Values estimated by a neural network for materials that may not exist

| formula | space group | theory | G [GPa] |
|---|---|---|---|
| GeNbTe<sub>3</sub> | #156 | ML-r2SCAN+U+rVV10 | 20.2 |
| Ag<sub>2</sub>CrZr<sub>2</sub>S<sub>6</sub> | #12 | ML-r2SCAN | 14.0 |
| CsKGa6O4N4 | P-1 | ML-r2SCAN+rVV10 | 44.8 |
| Hf<sub>4</sub>Ni<sub>3</sub>Pd<sub>9</sub> | #187 | ML-r2SCAN | 83 |
| BrNOH<sub>4</sub> | #44 | ML-r2SCAN+rVV10 | 7.6 |
| Ta<sub>5</sub>Fe<sub>2</sub>CoP<sub>4</sub> | #156 | ML-r2SCAN | 127 |
| SrCu<sub>2</sub>Cd<sub>2</sub> | #12 | ML-r2SCAN | 19.0 |
| Nd<sub>6</sub>ZrBi<sub>23</sub> | #166 | ML-r2SCAN+rVV10 | 18.0 |
| BaRh2Sb2 | P4/nmm | ML-r2SCAN | 33.0 |
| Zr<sub>2</sub>Co<sub>3</sub>Ge<sub>5</sub> | #15 | ML-r2SCAN | 80 |
| LiAgNp<sub>2</sub>O<sub>2</sub>Te<sub>2</sub> | #115 | ML-r2SCAN | 31.4 |
| MgSc<sub>4</sub>Al<sub>3</sub>Cu<sub>2</sub>Ni<sub>3</sub> | #63 | ML-r2SCAN | 51 |
| Cu<sub>8</sub>Ge | #139 | ML-r2SCAN+rVV10 | 52 |
| LiBa4Ag3 | P-1 | ML-r2SCAN | 7.8 |
| Ga<sub>8</sub>Ag<sub>2</sub>Sn<sub>2</sub>Bi<sub>3</sub>Sb<sub>7</sub> | #164 | ML-r2SCAN+rVV10 | 24.5 |
| YIn<sub>2</sub>SbTe<sub>2</sub>Se<sub>3</sub> | #62 | ML-r2SCAN+rVV10 | 19.1 |